Neural-network predictions for real and hypothetical materials:

[ML-DFT-r2SCAN] barium uranium tantalum oxide Ba2UTaO6 in #12: predicted band-gap energy (incl. SOC) = 0.17 eV
[ML-DFT-HSE06] sodium lead oxide Na6Pb2O7 in #2: predicted band-gap energy (incl. SOC) = 2.35 eV